ML-DFT-r2SCAN gives cubic Np₃Te₄ in I-43d an energy of formation of -1.32 eV per atom. ML-DFT-r2SCAN gives hexagonal YBaF in P-6m2 an energy of formation of -1.89 eV per atom. ML-DFT-r2SCAN gives tetragonal Li₆ZrTi₂BOs₂N₃ in P4/mmm an energy of formation of -0.81 eV per atom. ML-HSE06+D3 predicts that tetragonal AuCuZnSiTe₄ in I-4 has an energy of formation of -0.18 eV per atom. ML-DFT-r2SCAN gives Sc3Hf2TaP6 in C2/m an energy of formation of -1.42 eV per atom. ML-DFT-r2SCAN predicts that monoclinic Na₂Sb₄O₇ in C2/c has an energy of formation of -1.56 eV per atom. ML-DFT-r2SCAN predicts that K4SrO3 in Cc has an energy of formation of -1.53 eV per atom. ML-DFT-r2SCAN gives Zr10TiGeBi7Sb in P3m1 an energy of formation of -0.58 eV per atom. ML-DFT-HSE06 gives trigonal RhFeO₃ in P3₁21 an energy of formation of -1.29 eV per atom. ML-DFT-r2SCAN predicts that orthorhombic GeMoO₄ in Pnna has an energy of formation of -1.83 eV per atom. ML-DFT-r2SCAN gives monoclinic Y₂Ag₂Mg₃ in C2/m an energy of formation of -0.22 eV per atom. ML-DFT-r2SCAN predicts that monoclinic Rh₃S₄ in C2/m has an energy of formation of -0.58 eV per atom. ML-r²SCAN+rVV10 predicts that orthorhombic SrCaSn₂O₆ in Pmc2₁ has an energy of formation of -2.56 eV per atom. ML-DFT-r2SCAN predicts that tetragonal RhPtZnAl in P4mm has an energy of formation of -0.88 eV per atom. ML-DFT-r2SCAN predicts that orthorhombic Sr₂CaY₃Al₃S₁₂ in Pmna has an energy of formation of -2.05 eV per atom. ML-r²SCAN+U gives orthorhombic Rb₂Co₂O₃ in Pnma an energy of formation of -1.32 eV per atom. ML-DFT-r2SCAN gives hexagonal Ba₅Ga₅Pb in P-6m2 an energy of formation of -0.58 eV per atom. ML-DFT-r2SCAN gives orthorhombic Y₁₁Fe₄In₉ in Cmmm an energy of formation of -0.41 eV per atom. ML-DFT-r2SCAN gives triclinic Hf₅NbGa₄ in P1 an energy of formation of -0.47 eV per atom. ML-r²SCAN+rVV10 predicts that Tl2Cd2InTa3O14 in C2/m has an energy of formation of -2.17 eV per atom. ML-DFT-r2SCAN gives hexagonal Zr₆NiRh₂ in P-62m an energy of formation of -0.47 eV per atom. ML-DFT-r2SCAN gives orthorhombic Mg₂VZnNi₄ in Immm an energy of formation of -0.15 eV per atom. ML-DFT-r2SCAN gives monoclinic CaMg₉Si₃ in C2/m an energy of formation of -0.09 eV per atom. ML-r²SCAN+U predicts that monoclinic FeCr₇(BAs₄O₁₆)(AsO₄)₅ in C2 has an energy of formation of -1.79 eV per atom. ML-DFT-r2SCAN predicts that tetragonal Cu₃Pd₄Co in I4/mmm has an energy of formation of -0.08 eV per atom. ML-r²SCAN+U gives La16Pd7ZrIr8O48 in P-1 an energy of formation of -2.46 eV per atom. ML-DFT-r2SCAN gives hexagonal ThZrNi₂Si₂ in P6₃/mmc an energy of formation of -0.87 eV per atom. ML-DFT-r2SCAN predicts that monoclinic Mn₃Al₂O₈ in C2/m has an energy of formation of -2.49 eV per atom. ML-DFT-r2SCAN gives tetragonal Ti₇NbCo₄Ni₄ in P4/nmm an energy of formation of -0.33 eV per atom. ML-DFT-r2SCAN predicts that monoclinic FrLiPuO₃ in P2₁/m has an energy of formation of -2.57 eV per atom. ML-r²SCAN+rVV10 gives KPb2NpCl8 in P2/m an energy of formation of -1.88 eV per atom. ML-DFT-r2SCAN predicts that Sr4Pt4O11 in C2/m has an energy of formation of -1.70 eV per atom.